Surrogate-model predictions

cubic LiCl(100) on top of monoclinic MgGeO3(110) was studied in estimated r2SCAN+rVV10, where its work of separation per unit area equals 0.49 J m-2.